# Values estimated by a neural network for known or invented materials (not calculations)

Calculations on monoclinic Y<sub>3</sub>LaO<sub>6</sub> in P2<sub>1</sub>/m with ML-r2SCAN yield a total (electronic + ionic) dielectric constant of 18.1.

With ML-r2SCAN, we obtain for Al2C in R-3m a bulk modulus B of 128 GPa.